Surrogate-model predictions

With surrogate r2SCAN+rVV10, we obtain for HoTl (100) on Cu2ZnGeS4 (001) (remark: this method failed a lab check: work of separation) a work of separation per unit area of 3.29 J/m². Calculations on ZnF2 (100) on trigonal SiO2 (10-10) with surrogate r2SCAN+rVV10 yield a work of separation per unit area of 2.61 J/m². With surrogate r2SCAN+rVV10, we obtain for CuCl (100) on K2HgO2 (001) a work of separation per unit area of 0.53 J/m². Calculations on the Sc-terminated ScB2 (11−21) (aluminium diboride structure)–Sr (001) interface with surrogate r2SCAN+rVV10 (remark: this method has passed no lab check, and failed one on pairs that react) yield an interface separation energy of 1.22 J/m². Calculations on Nb5B6 (010) on MoSi2 (110) with surrogate r2SCAN+rVV10 yield a work of separation per unit area of 4.42 J/m². With surrogate r2SCAN+rVV10, we obtain for PtSn2 (110) on TiO (001) a work of separation per unit area of 1.83 J/m². With surrogate r2SCAN+rVV10, we obtain for ZrTe (10-11) on Ca2Al2O5 (010) (remark: this method failed a lab check: work of separation) a work of separation per unit area of 1.62 J/m². Calculations on HoHg (100) on YGa2 (0001) with surrogate r2SCAN+rVV10 yield a work of separation per unit area of 2.82 J/m². Calculations on HfMo2 (111) on TbMg (111) with surrogate r2SCAN+rVV10 yield a work of separation per unit area of 3.77 J/m². Calculations on R-3m PdCoO2(01-12) on Pm-3m TaIr3(111) with surrogate r2SCAN+rVV10 yield a work of separation per unit area of 2.91 J/m². With surrogate r2SCAN+rVV10, we obtain for ScSe (100) on Cu3VSe4 (100) (remark: this method failed a lab check: work of separation) a work of separation per unit area of 1.24 J/m². Calculations on MoSi2 (001) on NaCl (100) with surrogate r2SCAN+rVV10 (remark: this method failed a lab check: work of separation) yield a work of separation per unit area of 0.36 J/m². With surrogate r2SCAN+rVV10, we obtain for AgAlSe2 (101) on AlSb (100) a work of separation per unit area of 0.97 J/m². Calculations on Cu (111) on YbHg (110) with surrogate r2SCAN+rVV10 yield a work of separation per unit area of 2.51 J/m². Calculations on CuCl (110) on TiO2 (101) (I4_1/amd) with surrogate r2SCAN+rVV10 yield a work of separation per unit area of 0.69 J/m². Calculations on Ba2ZnAs2 (010) on NdPdBi (100) with surrogate r2SCAN+rVV10 yield a work of separation per unit area of 1.18 J/m². With surrogate r2SCAN+rVV10, we obtain for TiW (110) [bcc (110)] on NiB (010) a work of separation per unit area of 4.37 J/m². Calculations on Li (110) on Mo3B2 (201) with surrogate r2SCAN+rVV10 yield a work of separation per unit area of 2.35 J/m². Calculations on WC (10-10) on Re (0001) with surrogate r2SCAN+rVV10 yield a work of separation per unit area of 5.65 J/m². With surrogate r2SCAN+rVV10, we obtain for TiW (111) [bcc (111)] on Fe3Si (111) a work of separation per unit area of 4.67 J/m². Calculations on Fm-3m Co(110) on Pnma BaCeO3(001) with surrogate r2SCAN+rVV10 (remark: this method failed a lab check: work of separation) yield a work of separation per unit area of 1.89 J/m². With surrogate r2SCAN+rVV10, we obtain for the HfC (001) (rock salt structure)–Nb (110) interface (remark: this method has passed no lab check, and failed one on pairs that react) an interface separation energy of 3.3 J/m². Calculations on P21/c Pt5Se4(001) on Pnma YF3(111) with surrogate r2SCAN+rVV10 (remark: this method failed a lab check: work of separation) yield a work of separation per unit area of 0.46 J/m². Calculations on LiZn (100) on RuAl (100) with surrogate r2SCAN+rVV10 yield a work of separation per unit area of 4.31 J/m². With surrogate r2SCAN+rVV10, we obtain for MgNb2O6 (100) on MgB7 (001) a work of separation per unit area of 1.55 J/m². Calculations on the BaWO4 (001) (scheelite structure)–CuAu (101) interface with surrogate r2SCAN+rVV10 (remark: this method failed a lab check: a work of adhesion's change between two substrates) yield an interface separation energy of 0.61 J/m². Calculations on P-31m BaSb2O6(10-11) on Fm-3m K2Pt(110) with surrogate r2SCAN+rVV10 yield a work of separation per unit area of 0.79 J/m². Calculations on Ac (111) on TbMg (111) with surrogate r2SCAN+rVV10 yield a work of separation per unit area of 1.59 J/m². With surrogate r2SCAN+rVV10, we obtain for Zr3AlN (021) on Ag (110) a work of separation per unit area of 2.57 J/m². With surrogate r2SCAN+rVV10, we obtain for BaNb4O6 (100) on cubic CdS (100) (remark: this method failed a lab check: work of separation) a work of separation per unit area of 1.81 J/m². Calculations on LaCu2 (0001) on GeS (100) with surrogate r2SCAN+rVV10 (remark: this method failed a lab check: work of separation) yield a work of separation per unit area of 1.64 J/m². Calculations on ScB12 (110) on Mg2Ge (110) with surrogate r2SCAN+rVV10 (remark: this method failed a lab check: work of separation) yield a work of separation per unit area of 2.25 J/m².